Approximate values: calculated results with some random noise added.

In this work, the lowest energy found at a separation of 3.35 Å relative to the nearest-neighbor pair (charge state 0) for Al on Ge's site next to F on O's site in rutile GeO2 (P42/mnm) at the approximate r2SCAN level is 0.37 eV.
If you need the (2+/+) level relative to the valence band maximum for B on Mg's site next to a vacancy of O in MgO (Fm-3m) (remark: B_Mg–v_O can rearrange into a lower defect), approximate PBE0 gives 3.68 eV.
The value we adopt for the approximate r²SCAN+rVV10 with HSE06 band edges valence-band edge of the bottom layer above that of the top layer of a MoSi$_2$N$_4$/BiI$_3$ heterobilayer (remark: this method failed a lab check: barrier for holes) is about -0.90 eV.
Turning to Ga migration by the vacancy mechanism in SiC (P63mc, 4H, on Si's site, paired with a vacancy of Si, charge -2, unpaired electrons: 3) (remark: The lowest form has the vacancy as far from the guest as the definition allows, so they may repel, and be kept together only by the definition; At the lowest form or the saddle a carrier is only weakly bound, and spreads over much of the supercell; If the spin changes on the way, to 1 unpaired electrons, the barrier in r2SCAN could be as low as 3.64 eV; If the spin changes on the way, to 1 unpaired electrons, the barrier in HSE06 could be as low as 3.52 eV), the approximate r2SCAN three-dimensional diffusion barrier (upper limit) amounts to 4.8 eV.
Within approximate HSE06, the association energy (positive means attraction) for neutral pair from neutral constituents for a complex of a carbon substitutional on nitrogen and an oxygen substitutional on nitrogen in β-Si$_3$N$_4$ (remark: the host may rearrange around O_N(0)) comes to about 2.88 eV.
System: Sc_Ga or Sc_In at the In$_{0.25}$Ga$_{0.75}$As/GaAs(001) interface (1.56×10¹⁴ cm⁻²); functional: approximate r2SCAN; ΔE (substituting for Ga in bulk GaAs, relative to the main interface site): 0.34 eV.
As for Sn incorporated on Ge or Si sites at the boundary between the Si$_{0.5}$Ge$_{0.5}$ layer and the underlying Si(001) (1.69×10¹⁴ cm⁻²) (remark: the alloy is an ordered stand-in), the E$_{seg}$ (from bulk Si) with approximate r2SCAN comes out at 0.0 eV.
Approximate r2SCAN | N on O's site next to Sn on Ga's site in InGaZnO4 (P2/m, an ordered alloy) | lowest energy found at a separation of 3.79 Å relative to the nearest-neighbor pair (charge state 0) | 0.66 eV
The entry for Se_Ge at the GaAs/Ge(110) heterointerface (1.46×10¹⁴ cm⁻²) records the approximate HSE06 E$_{seg}$ (from bulk Ge) as -0.40 eV.
The approximate dielectric-dependent hybrid + SOC result for the conduction-band edge of the second layer above that of the first layer of the β-Al$_{0.5}$In$_{0.25}$Ga$_{1.25}$O$_3$/β-Al$_{0.75}$Ga$_{1.25}$O$_3$ heterojunction on β-Ga$_2$O$_3$(001) is 0.56 eV.
As for monolayer HfS2 on Ru(0001), the work of separation without relaxation with approximate r²SCAN+rVV10 comes out at about 1.15 J/m².
The value we adopt for the approximate HSE06 (−/2−) level's depth below the conduction band minimum of a complex of a silicon substitutional on hafnium and the oxygen vacancy in orthorhombic HfO$_2$ (Pca2$_1$, #29) is about 1.2 eV.
This section concerns a complex of an aluminum substitutional on titanium and a magnesium substitutional on titanium in rutile TiO$_2$ (remark: sensitive to the host's soft mode; the host may rearrange around Al_Ti–Mg_Ti(+1)), whose association energy (positive means attraction) for Fermi level at the host's own trapped hole's level in approximate HSE06 is about 0.8 eV.
Q: What is the approximate r2SCAN 3D migration energy barrier E$_m$ for bromine hopping between interstitial positions in zinc-blende ZnS (F$\bar{4}$3m, #216, 1- charge state)? A: 0.5 eV.
Here the association energy (positive means attraction) for $\mathrm{In_{Ga}}^{0}$ + $\mathrm{V_{N}}^{+}$ → ($\mathrm{In_{Ga}}$-$\mathrm{V_{N}}$)$^{+}$ for a complex of an indium substitutional on gallium and the nitrogen vacancy in GaN is given by approximate r2SCAN as about 0.60 eV.
